1. tetragonal ZnSnAs$_2$(110)/tetragonal LaCuOS(001) junction: ML-r2SCAN+rVV10 with HSE06 band edges valence offset (film less substrate) 0.25 eV
2. Sb$_5$Te$_{13}$P$_3$Pb$_{11}$ in P-42$_1$m: ML-r2SCAN+rVV10 bulk modulus 34.3 GPa
3. cubic NdCd(110)/cubic SiC$_2$N$_4$(111) Schottky contact: ML-r2SCAN+rVV10 with HSE06 band edges (remark: this method failed a lab check; 4f levels left out) electron barrier 1.91 eV
4. Sc$_3$Ga$_3$N$_2$O$_2$F$_{20}$ in P-1: ML-r²SCAN electronic permittivity by r2SCAN 2.25
5. magnesium metagermanate (MgGeO$_3$) in F-43c, (1 1 0) facet, from the bulk band edges: ML-r²SCAN ionization energy 7.76 eV
6. Ba$_2$MnPtO$_6$ in C2/m: ML-r2SCAN+U shear modulus 34.9 GPa
7. LaEuGa$_2$PO$_8$ in P2$_1$/m: ML-r²SCAN electronic permittivity 4.01
8. Li4SiB2 in P-6m2: ML-r2SCAN, quasi-harmonic to first order mean linear thermal expansion at 300 K by r2SCAN 24.3 10⁻⁶/K
9. AgPt$_2$Se$_6$ in P-31m, neutral Se vacancy defect, Se-rich regime: ML-r2SCAN+D4 formation energy 1.24 eV
10. AlO(OH) bilayer: ML-r2SCAN+rVV10 (remark: this method failed a lab check) work of separation 0.931 J/m²
11. Ba2NiAsN in P4/mmm: ML-r²SCAN shear modulus 33.7 GPa
12. RbK(BH4)2 in P3m1: ML-HSE predicted band gap 7.52 eV